Machine-learning estimates, not calculations

formula & theory & remark & result \\
\hline
Fe (110) coating on SrO-terminated SrTiO$_{3}$ (001) & ML-predicted r2SCAN+rVV10 & this method failed a lab check: a work of adhesion's change between two substrates & work of separation (WoS) 1 J/m2 \\
cubic Mo$_{3}$Ga (110)/cubic ScNi$_{2}$ (110) & ML-predicted r2SCAN+rVV10 & - & work of interfacial separation 5.72 J/m2 \\
P6/mmm MgB2(10-10) on P63/mcm Mn5Ge3(10-10) & ML-predicted r2SCAN+rVV10 & - & work of interfacial separation 2.81 J/m2 \\
hexagonal NiSb (0001)/orthorhombic AuSn$_{4}$ (001) & ML-predicted r2SCAN+rVV10 & - & work of interfacial separation 2.78 J/m2 \\
cubic Au (111)/hexagonal Zr$_{5}$Si$_{3}$ (0001) & ML-predicted r2SCAN+rVV10 & - & work of interfacial separation 3.61 J/m2 \\
rhombohedral LiPb (01-12)/cubic HoMg (110) & ML-predicted r2SCAN+rVV10 & - & work of interfacial separation 1.41 J/m2 \\
trigonal SnS$_{2}$ (0001)/cubic Mg$_{2}$Si (110) & ML-predicted r2SCAN+rVV10 & - & work of interfacial separation 0.91 J/m2 \\
C2/m CuNbO3(110) on F-43m YNiBi(110) & ML-predicted r2SCAN+rVV10 & - & work of interfacial separation 1.46 J/m2 \\